Neither calculated nor measured, every value below is a machine-learned model's estimate of what the named method would find. Some random noise has been added.

Question: For titanium nitride (001) bonded to N-terminated tantalum nitride (10-12) (tungsten carbide structure) with 8.2 atoms of H per square nanometre in between (remark: not checked against measurements), what is the work of separation in estimated r²SCAN? Answer: 0.7 J m-2.
At the estimated r²SCAN+rVV10 level, the relaxed work of separation (impurity left on the energetically preferred surface) for Si-terminated cobalt monosilicide (111) (FeSi structure) coated with molybdenum(110), with H at a dose of 1.1e15 cm^-2 at the boundary (remark: this method has passed no lab check, and failed one on pairs that react) is 3.0 J m-2.
Estimated r²SCAN | a layer of cobalt(0001) on a substrate of zirconia(001) (baddeleyite structure) with 0.60 ML of F sandwiched between them (remark: not checked against measurements) | relaxed adhesion energy (work per area to split the interface, minimized over which surface keeps the impurity) | 1.34 J m-2
Within the estimated r²SCAN+rVV10 approximation, the relaxed separation work for the interface between silver(111) and Ca-terminated calcium titanate (010) (orthorhombic perovskite structure) containing Cl at an areal density of 12.0 nm^-2 (remark: this method failed a lab check: a work of adhesion's change between two substrates) takes the value 1.2 J m-2.
As for bismuth(0001)/Mo-terminated molybdenum diboride (0001) (rhombohedral molybdenum diboride structure) with Zr at 7.2 atoms per nm² between film and substrate (remark: not checked against measurements), the relaxed work of separation (impurity left on the energetically preferred surface) with estimated r²SCAN comes out at 2.6 J m-2.
For a system consisting of a layer of cobalt(0001) on a substrate of lithium fluoride (001) (rock salt structure) with 7.9e14 Cr atoms per square centimetre sandwiched between them (remark: not checked against measurements), the estimated r²SCAN relaxed work of separation (cost per unit area of detaching the film, with the impurity on the more favourable face) is 0.82 J m-2.
The impurity-modified work of separation for osmium(0001) deposited over a sheet density of 7.0e14 H atoms per cm² on molybdenum mononitride (0001) (δ-MoN structure) (remark: this method has passed no lab check, and failed one on pairs that react), according to estimated r²SCAN+rVV10, is 2.49 J m-2.
Density functional theory with estimated r²SCAN puts the relaxed work of adhesion for the palladium(111)-on-silicon nitride (10-10) (β-silicon nitride structure) interface carrying a sheet density of 7.9e14 C atoms per cm² (remark: not checked against measurements) at 1.8 J m-2.
The estimated r²SCAN result for the work of separation (relaxed separated slabs minus the joined interface, per unit area, with the impurity on its preferred side) of molybdenum(110) in contact with TiO2-terminated strontium titanate (001) (cubic perovskite structure) across an interface containing 1/3 ML of C (remark: not checked against measurements) is 1.0 J m-2.
According to estimated r²SCAN+rVV10, the relaxed interfacial work of separation for copper(111) in contact with diniobium carbide (01-11) (anti-CdI2 structure) across an interface containing 9.9e14 atoms/cm² of C (remark: this method has passed no lab check, and failed one on pairs that react) equals 3.2 J m-2.
Evaluating the relaxed separation work for bismuth(0001) bonded to yttrium hexaboride (111) (calcium hexaboride structure) with N at 8.7 atoms per nm² in between (remark: this method has passed no lab check, and failed one on pairs that react) with estimated r²SCAN+rVV10 gives about 0.5 J m-2.
